Estimates from a network trained on simulations (not calculations):

Formula, Symmetry, Method, Spin-splitting energy ΔE (CB) [meV]
SbO₂, "Pc, #7", ML-r²SCAN + spin-orbit coupling, 1.0
Cs3Rb3La2Cl12, Pmn21, ML-r²SCAN + spin-orbit coupling, 0.7
C₁₄H₁₁BaO₄, "C2/c, #15", ML-r²SCAN + spin-orbit coupling, 0.0
Sr3BiLaO6, P21/c, ML-r²SCAN + spin-orbit coupling, 0.0
C₂₁H₁₇BrFN₃O₂, "P1, #1", ML-r²SCAN + spin-orbit coupling, 0.0
CsBaPdH₃, "P6₃/mmc, #194", ML-r²SCAN + spin-orbit coupling, 0.0
Y₂CoRhO₆, "P2₁/c, #14", ML-r²SCAN + spin-orbit coupling, 0.0
Ag₄P₂S₇, "C222, #21", ML-r²SCAN + spin-orbit coupling, 0.1